{"formula": "CoIr5", "sg": "Cmmm", "xc": "ML-r2SCAN meta-GGA", "maximum local spin magnetic moment μ_spin within a sphere [μB]": 2.0}
{"formula": "UCo4Au", "sg": "F-43m", "xc": "ML-r2SCAN meta-GGA", "maximum local spin magnetic moment μ_spin within a sphere [μB]": 2.0}
{"formula": "Mo2Sn", "sg": "Pnma", "xc": "ML-r2SCAN meta-GGA", "maximum local spin magnetic moment μ_spin within a sphere [μB]": 0.4}
{"formula": "Mg2MnO3", "sg": "P21", "xc": "ML-r²SCAN+U", "maximum local spin magnetic moment μ_spin within a sphere [μB]": 4.1}
{"formula": "CeRu4Nb6", "sg": "I-42m", "xc": "ML-r2SCAN meta-GGA", "maximum local spin magnetic moment μ_spin within a sphere [μB]": 0.6}
{"formula": "BaLa2Cu2O6", "sg": "I4/mmm", "xc": "ML-r²SCAN+U", "maximum local spin magnetic moment μ_spin within a sphere [μB]": 0.6}
{"formula": "Lu2Mg3Mn3Co2O15", "sg": "R3m", "xc": "ML-r²SCAN+U", "maximum local spin magnetic moment μ_spin within a sphere [μB]": 2.7}
{"formula": "Fe2S9Zn", "sg": "P4/mmm", "xc": "ML-r2SCAN meta-GGA", "maximum local spin magnetic moment μ_spin within a sphere [μB]": 2.7}
{"formula": "SrMgZn5FePd6", "sg": "P4/nmm", "xc": "ML-r2SCAN meta-GGA", "maximum local spin magnetic moment μ_spin within a sphere [μB]": 3.1}
{"formula": "Sr2CaSmSc2Cu6O15", "sg": "C2/m", "xc": "ML-r2SCAN meta-GGA", "remark": "4f moments left out", "maximum local spin magnetic moment μ_spin within a sphere [μB]": 0.5}
{"formula": "Mn2RhAu", "sg": "P4/nmm", "xc": "ML-r2SCAN meta-GGA", "maximum local spin magnetic moment μ_spin within a sphere [μB]": 4.0}
{"formula": "Ag16B8Ir3Pt21", "sg": "P4/mmm", "xc": "ML-r2SCAN meta-GGA", "maximum local spin magnetic moment μ_spin within a sphere [μB]": 0.4}